Estimated by a model fitted to DFT

According to ML-HSE06, the Mo_Ti-N_O complex in rutile (TiO2) has a binding energy with the Fermi level at the host's own trapped hole's level of -1.44 eV.
According to ML-predicted HSE, an interstitial vanadium atom adjacent to Mo at the In position in bixbyite indium(III) oxide (space group Ia-3) has a pair binding energy (positive if bound) for neutral pair from neutral constituents of 0.49 eV.
At the ML-estimated HSE06 level, Ge substituting for Zr next to W occupying one Zr site in monoclinic ZrO2 shows a binding energy in the neutral charge state of 0.2 eV.
At the estimated HSE06 level, a complex of Te in place of one N atom and Ti on the Ga site in hexagonal GaN shows a Fermi-level-dependent binding energy at mid-gap of -0.25 eV.
According to surrogate HSE06, the Ge_Hf substitutional defect and Al occupying one Si site on neighbouring sites in hafnon, HfSiO4 has a complex binding energy, Al_Si(-1) + Ge_Hf(0) → Al_Si–Ge_Hf(-1) of 0.36 eV.
According to surrogate HSE06, Ca on Hf's site next to interstitial Be in monoclinic HfO2 has a binding energy (Fermi level at mid-gap) of 1.49 eV.
At the surrogate HSE06 level, a complex of tellurium on the silicon site and an extra, interstitial copper atom in Si-I shows a binding energy in the neutral charge state of 0.61 eV.
According to surrogate HSE06, a complex of a F interstitial and a Na_i interstitial in diamond-cubic Ge (space group Fd-3m) has a binding energy of the complex formed via F_i(-1) + Na_i(+1) → F_i–Na_i(0) of 0.53 eV.
According to ML-predicted HSE06, the H_Si-Sc_Si pair in 4H-SiC has a binding energy (positive if they attract) (H_Si(-2) + Sc_Si(-1) → H_Si–Sc_Si(-3)) of -0.02 eV.
According to estimated HSE06, a nearest-neighbor pair of substitutional nitrogen on the oxygen sublattice and boron replacing a germanium atom in quartz-type GeO2 has a binding energy (positive if they attract) (between neutral defects) of 1.64 eV.
At the surrogate HSE06 level, interstitial Cl next to interstitial K in β-Ga2O3 shows a Fermi-level-dependent binding energy at mid-gap of -0.07 eV.
According to ML-HSE06, the Zr_Hf-Cu_i complex in Hf0.5Zr0.5O2 in hafnia's polar orthorhombic form, with Hf and Zr in alternate (001) planes has an energy lowering upon pairing, Zr_Hf(0) + Cu_i(+2) → Zr_Hf–Cu_i(+2) of 0.11 eV.
At the ML-predicted HSE06 level, the In_Mg-N_i complex in MgO (space group Fm-3m) shows a binding energy for In_Mg(+1) + N_i(+1) → In_Mg–N_i(+2) of -0.47 eV.
According to ML-estimated HSE06, N at a site normally held by S with Hf occupying one Mo site as its nearest neighbour in 2H-MoS2 (space group P63/mmc) has a binding energy at E_F = the valence band's top of 0.48 eV.
At the ML-estimated HSE06 level, Al on Ga's site next to In on Ga's site in zinc-blende GaAs shows a binding energy with pair and constituents neutral of -0.01 eV.
According to ML-predicted HSE06, the nearest-neighbour configuration of the Nb_Ca substitutional defect and interstitial N in fluorite CaF2 has a neutral binding energy of 4.25 eV.
At the ML-estimated HSE06 level, Na on W's site next to Si on S's site in 2H-WS2 (space group P63/mmc) shows a fixed-charge binding energy (q = 0) of 1.98 eV.
At the ML-estimated HSE06 level, B on the Ti site paired with Ni substituting for Sr in antiferrodistortive SrTiO3 shows an energy released by the reaction B_Ti(-1) + Ni_Sr(0) → B_Ti–Ni_Sr(-1) of 0.12 eV.
According to surrogate HSE06, an extra Na atom between lattice sites and a single H interstitial side by side in C (space group Fd-3m) has a Fermi-level-dependent binding energy at the valence band's top of -0.66 eV.
According to ML-estimated HSE06, As on Zn's site next to Ga on Zn's site in wurtzite ZnO (space group P63mc) has a E_B (neutral) of -0.4 eV.
At the surrogate HSE06 level, Be on the Al site next to Y at an Al site in θ-Al2O3 shows a binding energy, neutral complex from neutral partners of 0.4 eV.
At the surrogate HSE06 level, P on N's site next to interstitial Li in cubic BN shows a complex binding energy, P_N(0) + Li_i(-1) → P_N–Li_i(-1) of 0.91 eV.
At the ML-estimated hybrid DFT (HSE06) level, a defect pair of an interstitial Fe atom and an interstitial vanadium atom in bromellite (BeO) shows a pairing energy (Fe_{i}^{×} + vanadium_{i}′ -> (Fe_{i}–vanadium_{i})′, > 0 is attractive) of 1.71 eV.
At the ML-estimated HSE06 level, the La-on-Zn substitution next to the Mg_In substitutional defect in InGaZnO4 (space group P2/m) (an ordered alloy) shows a pair binding energy at total charge 0 of 0.45 eV.